| crystal | symmetry | system | method | remark | result |
|---|---|---|---|---|---|
| Im-3m Mo(100) on Fm-3m NaBr(100) | - | - | ML-r2SCAN+rVV10 with HSE06 band edges | this method failed a lab check | electron barrier 0.72 eV |
| Mg3Rh13(010) surface | Amm2, #38 | - | ML-r2SCAN | - | adsorption energy of OOH by r2SCAN 2.59 eV |
| YScO3/Ba0.5Sr0.5Sn0.25Ti0.75O3 heterojunction on a (001) SrTiO3 substrate | - | - | an ML model of a dielectric-dependent hybrid + SOC | this method failed a lab check | hole barrier from the first layer into the second -0.04 eV |
| Ti2PS10 | P21212 | - | ML-r2SCAN+rVV10 | - | hole mass 3.8 m_e |
| glassy ZrO2–La2O3–Ga2O3–Bi2O3 (80.2 mol% ZrO2, 13.8 mol% La2O3, 4.2 mol% Ga2O3, 1.8 mol% Bi2O3) | - | - | ML-r2SCAN | a learned potential made the glass | static dielectric constant 23.8 |
| glassy S74Ga15Si11 | - | - | ML-HSE06 | a learned potential made the glass | estimated gap without tail states 2.71 eV |
| NiMn | I41/amd | (101) surface | ML-r2SCAN | - | surface energy 2.16 J/m2 |
| CsMnIrH6 | P213 | - | ML-r2SCAN | - | mean linear thermal expansion at 300 K 23.7 ppm/K |
| CaMg5 | Cmmm, #65 | - | ML-r2SCAN | - | energy of formation -0.01 eV/atom |
| As5Ca3O18Os | C2/m, #12 | - | ML-r2SCAN+U+rVV10 | - | bulk modulus 86 GPa |
| B2S6Sr3 | C2/c, #15 | point defect F_S | ML-r2SCAN with HSE06 band edges | further charges may be stable | transition level above valence band (+1/0) 2.48 eV |
| glassy Sn47N28Ba25 | - | - | ML-r2SCAN | a learned potential made the glass | density 5.62 g/cm³ |
| GeIr(001) surface | Pnma, #62 | - | ML-PBEsol | - | surface energy 1.72 J/m2 |
| CdTe(110)/BeSe(110) interface | - | - | ML-r2SCAN+rVV10 with HSE06 band edges | - | valence offset (film less substrate) 0.69 eV |
| ZrO2 with a BiCa overlayer, interfacial oxygen 2 nm⁻² | - | - | ML-r2SCAN | a learned potential made the glass; this method failed a lab check | effective work function 3.78 eV |
| Fe7Si6Ta4(110) surface | Im-3m, #229 | - | ML-r2SCAN | - | surface energy 2.50 J/m2 |
| MgAs4(101)/Ba3P4(110) interface | - | - | ML-r2SCAN+rVV10 with HSE06 band edges | - | valence offset (film less substrate) -0.24 eV |
| In2GaP3 | I-4m2 | - | ML-r2SCAN | - | mean lattice thermal conductivity with one isotope of each element at 300 K by the Boltzmann equation in r2SCAN 45 W/(m K) |
| CuLa2PtSi4(015) surface | Amm2, #38 | - | ML-RPBE | - | adsorption energy of N by RPBE -0.81 eV |
| Mg6SnS8 | Fm-3m | - | ML-GW (G₀W₀@r2SCAN) | - | estimated band gap 3.21 eV |
| amorphous Ge28As19Te53 | - | - | ML-r2SCAN+rVV10 | a learned potential made the glass | density 5.29 g/cm³ |
| AlHf2Ir(110) surface | P4/mmm, #123 | - | ML-r2SCAN | - | work function 4.12 eV |
| Sr0.5Pb0.5Zr0.25Ge0.75O3/KTaO3 heterojunction on a (001) SrHf0.5Sn0.5O3 substrate | - | - | an ML model of a dielectric-dependent hybrid + SOC | this method failed a lab check | hole barrier from the first layer into the second 0.59 eV |
| InAs0.9375Sb0.0625/Al0.125Ga0.875Sb on GaAs(110) | - | - | ML-HSE06 + SOC | this method failed a lab check | hole barrier from the first layer into the second -0.56 eV |